Properties predicted by machine learning for materials that may not exist (not calculations)

MgCuF4 (I4/mcm), at 300 K by ML-r2SCAN => k_L (no isotope scattering) 6.1 W/m·K
LiLa2Zn3 (R-3m, no. 166), (11-23) slab by ML-r2SCAN => WF 3.00 eV
Ni2In/zinc telluride (001) stack by ML-r2SCAN with HSE06 band edges (remark: this method failed a lab check) => electron injection barrier 1.19 eV
Mg3Ga3PaSi2O14 (R-3, no. 148) by ML-r2SCANh => ε(0) 11.9
UAuSn (P63/mmc, no. 194), (21-30) slab by ML-r2SCAN => γ_surf 1.09 J/m2
MgSe (Fm-3m, no. 225), selenium diffusing interstitially, path: the easiest by ML-HSE06 on a learned potential's paths => migration barrier E_m 0.19 eV
CuMnWO5F (Pna21, no. 33), (1 0 0) slab, from the bulk band edges by ML-r2SCAN+U => valence band maximum below the vacuum level 6.73 eV
nickel diantimonide/gallium nitride (0001) stack by ML-r2SCAN with HSE06 band edges (remark: this method failed a lab check) => electron injection barrier 0.82 eV
Si19Te8 (R3c, no. 161), point defect Fe_Te by an ML model of the study of a defect (r2SCAN, against HSE06's band edges) (remark: further charges may be stable) => defect formation enthalpy at mid-gap E_F under the growth conditions most favourable to the defect 2.89 eV
rhodium(111) on tungsten disilicide (101) (molybdenum disilicide type) by ML-r2SCAN+rVV10 (remark: this method failed a lab check) => interfacial work of separation 4.77 J/m2
film of orthorhombic dinickel germanide (001) on hexagonal zirconium(10-10) by ML-r2SCAN+rVV10 (remark: this method failed a lab check) => interfacial work of separation 4.54 J/m2
Ba(N3)2 (P21/m), Se on N's site by ML-DD-RSH-CAM (remark: further charges may be stable) => E(+1/0) - E_VBM 3.15 eV